Compound	Theory	Remark	Formation energy E_f [eV/atom]
Ge₀.₁₅Sb₀.₁₈Te₀.₀₆Se₀.₆₁ glass	ML-r2SCAN+D3	a learned potential made the glass	-0.16
Ge₀.₂Si₀.₁₁Sb₀.₂₃S₀.₄₆ glass	ML-r2SCAN+D3	a learned potential made the glass	-0.26
amorphous Ga15Sb8Te54P23	ML-r2SCAN+D3	a learned potential made the glass	-0.08
amorphous Si17Ge16Te44Se23	ML-r2SCAN+D3	a learned potential made the glass	-0.08
amorphous Sr72Si21Ta7 oxynitride with 34% N	ML-r2SCAN meta-GGA	a learned potential made the glass	-2.33
Ga₀.₀₆Ge₀.₃₃Si₀.₀₉Te₀.₃₃S₀.₁₉ glass	ML-r2SCAN+D3	a learned potential made the glass	-0.11
Sr₀.₆Al₀.₂₇Si₀.₁₃O₁.₂₆₅ glass	ML-r2SCAN meta-GGA	a learned potential made the glass	-3.15
Si₀.₆₂Al₀.₂₈La₀.₁O₁.₈₁ glass	ML-r2SCAN meta-GGA	a learned potential made the glass	-3.05
Ge₀.₂₇Te₀.₆₄Se₀.₀₉ glass	ML-r2SCAN+D3	a learned potential made the glass	0.04
Ga₀.₃₄Si₀.₁₂Se₀.₅₄ glass	ML-r2SCAN+D3	a learned potential made the glass	-0.50
Te–S glass (20 at.% Te and 80 at.% S)	ML-r2SCAN+D3	a learned potential made the glass	0.08
Ga₀.₀₇As₀.₅₂Te₀.₀₇Se₀.₃₄ glass	ML-r2SCAN+D3	a learned potential made the glass	-0.04
Si₀.₉₅Y₀.₀₅O₁.₉₈ glass	ML-r2SCAN meta-GGA	a learned potential made the glass	-2.95
Si₀.₇₇Sc₀.₂₃O₁.₈₉ glass	ML-r2SCAN meta-GGA	a learned potential made the glass	-3.06
Ge₀.₂₃Si₀.₂₂Te₀.₂₅S₀.₃ glass	ML-r2SCAN+D3	a learned potential made the glass	-0.19
amorphous As68Sr13Mg11La8 oxide	ML-r2SCAN meta-GGA	a learned potential made the glass	-2.29
amorphous Al47Y37Ti10As6 oxide	ML-r2SCAN meta-GGA	a learned potential made the glass	-3.32
Ge₀.₂₄Te₀.₇₆ glass	ML-r2SCAN+D3	a learned potential made the glass	0.08
magnesium germanium oxynitride glass (Ge/(Mg+Ge) = 0.48, N/(N+O) = 0.22)	ML-r2SCAN meta-GGA	a learned potential made the glass	-2.08
silicon yttrium lanthanum oxynitride glass (Y/(Si+Y+La) = 0.22, La/(Si+Y+La) = 0.15, N/(N+O) = 0.23)	ML-r2SCAN meta-GGA	a learned potential made the glass	-2.78
Si₀.₄₆Al₀.₄₅Sc₀.₀₉O₁.₇₃ glass	ML-r2SCAN meta-GGA	a learned potential made the glass	-3.06
amorphous S88Ta12 oxide	ML-r2SCAN meta-GGA	a learned potential made the glass	-2.06
amorphous Si52Al48 oxynitride with 27% N	ML-r2SCAN meta-GGA	a learned potential made the glass	-2.43
scandium tantalum lanthanum oxynitride glass (Ta/(Sc+Ta+La) = 0.09, La/(Sc+Ta+La) = 0.06, N/(N+O) = 0.22)	ML-r2SCAN meta-GGA	a learned potential made the glass	-2.93